Estimates, from a fitted model

For each compound: ML-estimated high-frequency dielectric constant; ML-estimated formation enthalpy [eV per atom]; ML-estimated heat conductivity [W/(m K)]; ML-estimated α_L [10⁻⁶/K]; ML-estimated band gap [eV]
ZnCr2Te4: 10.6 -0.47 2.21 10 0.61
BaZr0.53Ti0.47O3: 4.88 -3.57 4.73 9 3.32
Eu0.94La0.06O: 7.8 -3.17 2.14 15 1.06
KLaSnS4: 4.95 -1.48 1.07 17 2.73
RbAlCuF6: 1.97 -3.08 2.02 15 4.15
Zn3P6Ir2O21: 3.17 -2.08 3.17 9 3.36
LiMg1.7Ru0.3O4: 3.81 -2.25 4.42 14 1.79
AlI2: 4.19 -0.71 1.60 28 3.72